non-crystalline In2O3-SiO2-Ta2O5-HfO2 (molar ratio 58.8:18.5:9.2:13.4) by ML-r2SCAN+rVV10 (remark: a learned potential made the glass) → Young's modulus of elasticity 104 GPa
β-Al1.25In0.25Ga0.5O3/β-Al1.5In0.5O3 on β-Ga2O3(010) by an ML model of a dielectric-dependent hybrid + spin-orbit coupling (remark: this method failed a lab check) → conduction band lineup (β-Al1.5In0.5O3 measured from β-Al1.25In0.25Ga0.5O3) 0.06 eV
monoclinic TiFe2SnBi [P21/m], (11-2) surface plane by ML-DFT-r2SCAN → work function Φ 4.27 eV
cubic YSb(100)/cubic Lu2Ti2O7(100) Schottky contact by ML-r2SCAN+rVV10 with HSE06 band edges (remark: this method failed a lab check) → barrier height Φ_Bn 0.65 eV
monoclinic Nb2Se(001)/cubic SiGe(110) by ML-r2SCAN+rVV10 (remark: this method failed a lab check) → interface separation energy 1.26 J/m²
TiMo3N4 [P-6m2], neutral N vacancy, N-rich by ML-DFT-r2SCAN → formation energy E_f 0.96 eV
non-crystalline HfO2-ZrO2-SiO2-Ta2O5 (molar ratio 50.8:23.3:20.1:5.8) by ML-r2SCAN+rVV10 (remark: a learned potential made the glass) → mass density (ρ) 7.03 g/cm^3
AlxGa1−xAs (x = 0.0625)/GaAs0.625P0.0625Sb0.3125 heterostructure (substrate: GaAs(001)) by ML-HSE06 + spin-orbit coupling (remark: this method failed a lab check) → valence band lineup (Al0.0625Ga0.9375As measured from GaAs0.625P0.0625Sb0.3125) -0.49 eV
W/ZnO(0001) Schottky contact by ML-r2SCAN with HSE06 band edges (remark: this method failed a lab check) → barrier height Φ_Bn -0.57 eV
rhombohedral LiRbRe2O8 [R-3m] by ML-DFT-r2SCAN → electron effective mass m* 6.9 m0
In [P6/mmm], dilute Zn solute by ML-DFT-r2SCAN → enthalpy of dissolution of the solute from its elemental form 0.40 eV
non-crystalline HfO2-Al2O3-La2O3 (molar ratio 88.3:7.8:3.9) by ML-r2SCAN with HSE06's shift (remark: a learned potential made the glass; this method failed a lab check) → estimated Tauc band gap 5.57 eV
orthorhombic Y18TiZn3Te16 [P212121] by ML-DFT-HSE06 → estimated E_gap 0.00 eV
hexagonal BaTi36Si17C18 [P-6m2] by ML-DFT-r2SCAN → estimated E_gap 0.00 eV
orthorhombic Ce3Mg4MnBi8 [Pmm2] by ML-r2SCAN+rVV10 → estimated E_gap 0.00 eV
trigonal SiTe2(0001)/monoclinic Ga2O3(100) by ML-r2SCAN+rVV10 (remark: this method failed a lab check) → interface separation energy 0.33 J/m²
V9P4Se8 [R3m] by ML-vdW-DF-cx → estimated E_gap 0.00 eV
tetragonal Rb2SCl4 [I4/mmm], (101) surface plane by ML-r2SCAN+rVV10 → ionization potential (IP) 5.37 eV
cubic SrTiO3(100)/cubic Gd3Ga5O12(110) by ML-r2SCAN+rVV10 with HSE06 band edges (remark: 4f levels left out) → valence band lineup (SrTiO3 measured from Gd3Ga5O12) 0.73 eV
rhombohedral rhodium [R-3m], dilute Ba impurity by ML-r2SCAN+rVV10 → enthalpy of dissolution of the solute from its elemental form 3.92 eV
rhombohedral Mn2Co2Ge [R-3m], (01-18) surface plane by ML-RPBE → E_ads(H) from RPBE -0.65 eV
trigonal CaTi2Te5 [P-3m1] by ML-DFT-r2SCAN → estimated E_gap 0.00 eV
tetragonal HCuVO4 [I-4] by ML-DFT-r2SCAN (remark: without LO-TO splitting) → maximum zone-center phonon frequency (no LO-TO splitting) 2846 cm-1
La [P63/mmc], dilute Mg solute by ML-DFT-r2SCAN → enthalpy of dissolution of the solute from its elemental form -0.10 eV
monoclinic YAu3S3 [C2/c], (10-1) surface plane by ML-RPBE → E_ads(C) from RPBE 4.31 eV
Y(10-10)/1L-ZrS2 by ML-r2SCAN+rVV10 with HSE06 band edges (remark: this method failed a lab check) → barrier height Φ_Bn 0.51 eV
monoclinic MgMoO4(110)/tetragonal AlInP2(100) [zincblende (110)] by ML-r2SCAN+rVV10 with HSE06 band edges → valence band lineup (MgMoO4 measured from AlInP2) -3.31 eV
orthorhombic BaLu2O4 [Cmcm], migration of the O interstitial, ion charge: -2, path: the easiest by ML-HSE06 on a learned potential's paths → migration energy barrier 0.41 eV
rhombohedral Y4Te3S3 [R3m], (11-20) surface plane by ML-r2SCAN+rVV10 → surface energy 0.76 J/m²
cubic ZrO2(110)/monoclinic YNbO4(010), lattice match 2 by ML-r2SCAN+rVV10 (remark: this method failed a lab check) → interface separation energy 1.40 J/m²
orthorhombic LaMn2Rh3 [Cmmm], (221) surface plane by ML-DFT-r2SCAN → work function Φ 3.62 eV
triclinic Bi2S2ICl [P1] by ML-r2SCAN+rVV10 → m_h 1.44 m0